Machine-learning estimates, not calculations

According to ML-predicted r2SCAN+rVV10, cubic AuZn(100) on top of cubic HfN(100) has an interface separation energy of 2.48 J/m^2.
According to ML-predicted r2SCAN+rVV10, P42/mnm IrO2(110) on P63/mmc AuSn(10-11) has an interface separation energy of 2.35 J/m^2.
At the ML-predicted r2SCAN+rVV10 level, cubic ZrRu(100) on top of cubic TaC(100) shows an interface separation energy of 5.22 J/m^2.
According to ML-predicted r2SCAN+rVV10, cubic LaRu2(111) on top of cubic PbTe(111) (remark: this method failed a lab check: work of separation) has an interface separation energy of 2.24 J/m^2.
At the ML-predicted r2SCAN+rVV10 level, bcc V(100) on top of tetragonal TaAs(001) shows an interface separation energy of 4.79 J/m^2.
According to ML-predicted r2SCAN+rVV10, hexagonal Zr3Al3C5(0001) on top of MAX-phase Zr2InN(0001) has an interface separation energy of 4.2 J/m^2.
According to ML-predicted r2SCAN+rVV10, orthorhombic BaBr2(100) on top of rhombohedral BaTiF6(01-12) has an interface separation energy of 0.41 J/m^2.
At the ML-predicted r2SCAN+rVV10 level, L12 CuAu3(100) on top of rock-salt NdTe(100) shows an interface separation energy of 1.72 J/m^2.
At the ML-predicted r2SCAN+rVV10 level, tetragonal Nb5Se4(100) on top of TiSi2(010) (Cmcm) shows an interface separation energy of 1.25 J/m^2.
At the ML-predicted r2SCAN+rVV10 level, rhombohedral RbHoSe2(10-11) on top of rhombohedral Sr2NI(10-11) shows an interface separation energy of 0.75 J/m^2.
At the ML-predicted r2SCAN+rVV10 level, Fm-3m AcH2(111) on P4/mmm FePd(101) shows an interface separation energy of 2.23 J/m^2.
According to ML-predicted r2SCAN+rVV10, hexagonal Ru(0001) on top of zircon-type GdVO4(100) (remark: this method failed a lab check: work of separation) has an interface separation energy of 1.2 J/m^2.
According to ML-predicted r2SCAN+rVV10, Fm-3m Na2S(110) on I-42d CuAlSe2(110) has an interface separation energy of 0.77 J/m^2.
At the ML-predicted r2SCAN+rVV10 level, cubic Cs2TeBr6(100) on top of β-In2S3(001) shows an interface separation energy of 0.26 J/m^2.
According to ML-predicted r2SCAN+rVV10, Pm-3m KNiF3(100) on P-1 HfZrO4(001) [baddeleyite (001)] has an interface separation energy of 1.19 J/m^2.
According to ML-predicted r2SCAN+rVV10, Fm-3m NiSi2(110) on Pa-3 MgSe2(110) (remark: this method failed a lab check: work of separation) has an interface separation energy of 0.78 J/m^2.